* GaAs₀.₇₅Sb₀.₂₅/AlAs₀.₇₅P₀.₂₅ heterojunction, pseudomorphic on GaAs(001): ML-HSE06 with spin–orbit coupling (remark: this method failed a lab check) valence-band offset (GaAs₀.₇₅Sb₀.₂₅ minus AlAs₀.₇₅P₀.₂₅) 1.08 eV
* Sc4MnSbBr3 in P63/mmc: ML-DFT (r2SCAN) formation energy per atom -1.17 eV/atom
* ZnSc₄Ti(AsO₄)₆ in C2/m, #12: ML-DFT (r2SCAN) bulk modulus 124 GPa
* SrSiAs₂ in C2/c, #15: ML-r2SCAN and r2SCAN+rVV10 static dielectric constant 15.6